Values estimated by a neural network for real and hypothetical materials (not simulated directly)

Task: estimate the ML-DFT-r2SCAN result for a neutral Sb-site vacancy in Hf₃CoSb (space group Cmcm) (Sb-rich regime).
Answer: formation enthalpy 4.12 eV

Q: What does ML-r2SCAN+rVV10 give for amorphous Bi63Co37 oxide (remark: a learned potential made the glass)?
A: The density (d) is 7.94 g/cm³.

Task: estimate the ML-HSE06+SOC result for the Cd₀.₈₁₂₅Zn₀.₁₈₇₅Se/Cd₀.₁₂₅Mg₀.₈₇₅S₀.₄₃₇₅Te₀.₅₆₂₅ heterojunction grown on ZnTe(001) (remark: this method failed a lab check).
Answer: valence-band edge of Zn₀.₁₈₇₅Cd₀.₈₁₂₅Se above that of Cd₀.₁₂₅Mg₀.₈₇₅S₀.₄₃₇₅Te₀.₅₆₂₅ -0.07 eV

Q: What does ML-r2SCAN with hybrid band edges give for amorphous La0.7Mg0.3O1.35 on GaN (remark: a learned potential made the glass; this method failed a lab check)?
A: The electron tunneling barrier is 1.63 eV.

Task: estimate the ML-r2SCAN+rVV10 result for ZnTiO₃(101̄4) on top of Sb₂Se₃(100) (remark: this method failed a lab check).
Answer: W_sep 0.38 J/m^2

Task: estimate the ML-DFT-r2SCAN result for V7CrBiSb3O28 (space group Cmcm).
Answer: direction-averaged coefficient of linear thermal expansion (CLTE) at room temperature 4.0 ppm/°C

Task: estimate the ML-DFT-HSE06 result for SrGdMnGeO₆ (space group P2₁).
Answer: estimated band-gap energy 2.34 eV

Q: What does ML-DFT-r2SCAN give for a-Cu-Co-W (22 at.% Co and 21 at.% W, balance Cu) (remark: a learned potential made the glass)?
A: The formation energy E_f is 0.27 eV atom⁻¹.

Q: What does ML-DFT-r2SCAN give for Sn3I2Br2F8 (space group Cccm)?
A: The hole eff. mass is 1.67 m_0.

Task: estimate the ML-r2SCAN with HSE06's shift result for amorphous Al62Hf20Si18 oxynitride with 28% N (remark: a learned potential made the glass; this method failed a lab check).
Answer: estimated E_Tauc 4.57 eV

Q: What does ML-DFT-r2SCAN give for the Ta₃Sn/AlGaSb₂(110) interface?
A: The interfacial energy is 0.91 J/m^2.

Task: estimate the ML-r2SCAN+rVV10 result for Zr(0001)/ZnAl₂O₄(001) (remark: this method failed a lab check).
Answer: W_sep 1.97 J/m^2

Q: What does ML-DFT-r2SCAN give for Hf₅ZrMn₂BiSb₂ (space group Immm)?
A: The ħω_p is 2.41 eV.

Task: estimate the ML-DFT-r2SCAN result for the (011̄4) facet of FrMo₃O₈ (space group P3̄m1) (from the bulk band edges).
Answer: ionisation energy 6.08 eV

Task: estimate the ML model of the study of a defect (r2SCAN, against HSE06's band edges) result for Li in an interstitial position in ordered Hf₀.₂₅Zr₀.₇₅O₂ (space group P4̄2m) (remark: further charges may be stable).
Answer: energy of formation of the defect with the Fermi energy at the gap centre, in the growth limit that favours it -0.34 eV

Task: estimate the ML model of a learned potential result for non-crystalline Te-Se-Sb-Ga (34 at.% Se, 19 at.% Sb and 11 at.% Ga, balance Te).
Answer: mass per unit volume 5.40 g/cm³